a Cmcm potassium cuprate(III) (110)/R-3m boron subarsenide (0001) heterostructure was studied in ML-r2SCAN+rVV10 with HSE06 band edges, where its barrier height for holes going from the film to the substrate equals -0.71 eV.